FeCu2Mn in P4mm by ML-r²SCAN -> reflectance at the dip minimum 48.5 %
Ag₂GeTe₄ in I-42m, #121 by ML-r2SCAN+rVV10 -> reflectance at the dip minimum 17.6 %
Cu₂Sn intermetallic in P4/nmm, #129 by ML-r²SCAN -> reflectance at the dip minimum 53.8 %
CaCoGa₂ intermetallic in Pnma, #62 by ML-r²SCAN -> reflectance at the dip minimum 45.2 %
LuY₁₂Mg₄₅ intermetallic in R3m, #160 by ML-r²SCAN -> reflectance at the dip minimum 61.8 %
Sr₃Si₄ (strontium silicide) in Immm, #71 by ML-r²SCAN -> reflectance at the dip minimum 23.8 %
SrAs₂ (strontium arsenide) in Cmcm, #63 by ML-r2SCAN+rVV10 -> reflectance at the dip minimum 31.6 %
La₅NiGe₂IrAu₂ in P3m1, #156 by ML-r²SCAN -> reflectance at the dip minimum 41.9 %
Ru₉Zn₇Ge₈ (ruthenium zinc germanide) in Fm-3m, #225 by ML-r²SCAN -> reflectance at the dip minimum 38.9 %
Sr₂HfPt₇P₃ (strontium hafnium platinum phosphide) in I-4m2, #119 by ML-r²SCAN -> reflectance at the dip minimum 42.8 %
YLi2Pd3 in P-3m1 by ML-r²SCAN -> reflectance at the dip minimum 42.0 %
LaCu2In in Fm-3m by ML-r²SCAN -> reflectance at the dip minimum 36.9 %
Sc₃RuGe₃ (scandium ruthenium germanide) in F-43m, #216 by ML-r²SCAN -> reflectance at the dip minimum 43.7 %
Ni₆Cu₅Sn intermetallic in Cmmm, #65 by ML-r²SCAN -> reflectance at the dip minimum 47.4 %
Sr₂Ir₄AgSi₃ (strontium iridium silver silicide) in P-4m2, #115 by ML-r²SCAN -> reflectance at the dip minimum 47.3 %
Y₂Cu₄Ge₃Sb in P-4m2, #115 by ML-r²SCAN -> reflectance at the dip minimum 50.5 %